At the ML-DFT (r2SCAN) level, Sc₃Pd₂Sn₇ (R3̄m, no. 166) shows a r.m.s. Fermi speed of 5.4 ×10⁵ m/s.
According to ML-DFT (r2SCAN), La3CuAu2 (Cmmm) has an atomisation energy per atom including spin-orbit effects of 4.4 eV/atom.
At the ML-DFT (r2SCAN) level, Cs2Mo3O10 (C2/c) shows a predicted aV (lowest direct gap) of 0.3 eV.
According to ML-DFT (r2SCAN), Al₂MgGeN₄(010) surface (Pmn2₁, no. 31) has a scalar surface stress ½ Tr f (positive if tensile) of -0.7 N/m.
According to ML-DFT (r2SCAN), GaIr3 (I4/mmm) has an absorptance averaged over the solar spectrum in the opaque limit of 36 %.
According to ML-r2SCAN+rVV10, Cs₂Np₂HBr₁₁ (Cm, no. 8) has a VB1–VB2 splitting in the spin channel of the VBM of 0.06 eV.
At the ML-r2SCAN+rVV10 level, SrMg₂Se₃ (P4̄, no. 81) shows a m*_DOS (electrons) of 0.3 m0.
At the ML-DFT (r2SCAN) level, Sc₆PdPt₂Au₂ (C2/c, no. 15) shows a luminous transmittance of a 10 nm thick film of 44 %.